Learned estimates of DFT results for known or invented materials.

monoclinic F₅LiNaPd(11-1) (C2/c)
functional: ML-r²SCAN
E_vac − E_VBM: 6.8 eV

monolayer GeS/Au (100) interface
functional: ML-r2SCAN+rVV10 with HSE06 band edges
remark: this method failed a lab check
φ_Bn: 1.1 eV

tetragonal AuCuHgSnTe₄ (I-4)
functional: ML-r2SCAN+rVV10
formation energy from the elements: -0.1 eV/atom

tetragonal Au₂NiO₄ (I4₁/a)
functional: ML-HSE06
estimated band gap: 2.8 eV

tetragonal InS₃ (I4₁/a), neutral v_{S}, S-rich
functional: ML-r2SCAN+rVV10
formation energy E_f: 0.4 eV

BaTaZnSb2 (P4/nmm)
functional: ML-r²SCAN
formation energy from the elements: -0.5 eV/atom

monoclinic FeO₄V (C2/m)
functional: ML-r2SCANh
remark: without LO-TO splitting
top zone-centre optical mode: 942 cm^-1

melt-quenched amorphous In2O3-Lu2O3-ZrO2 (molar ratio 65.5:11.5:23)
functional: ML-r2SCAN with HSE06's shift
remark: a learned potential made the glass; this method failed a lab check
estimated optical band gap (Tauc): 2.7 eV

orthorhombic Dy₂ErF₃O₃ (Pnma)
functional: ML-r²SCAN
hole effective mass m_h*: 2.0 mₑ

amorphous Mg59Se32Al5Sc4 oxide
functional: an ML model of a learned potential
mass per unit volume: 3.5 g/cm3

amorphous Si52H39N9 at 2.211 g/cm³
functional: ML-r2SCAN+rVV10
remark: a learned potential made the glass
formation energy E_f: 0.0 eV/atom

monolayer Bi₂Se₃/NbS₂ interface
functional: ML-r2SCAN+rVV10 with HSE06 band edges
remark: this method failed a lab check
φ_Bn: 0.5 eV